Values estimated by a neural network for possibly hypothetical materials.

With ML-hybrid DFT (HSE06), we obtain for an Al_Ti center in Ba3O7Ti2 (space group Fmm2, orthorhombic) (remark: further charges may be stable) a (+1/0) level relative to the valence band maximum of 0.69 eV.
Calculations on a S_F center in F6PdZn (space group R-3, rhombohedral) with ML-hybrid DFT (HSE06) (remark: further charges may be stable) yield a (+1/0) level relative to the valence band maximum of 1.79 eV.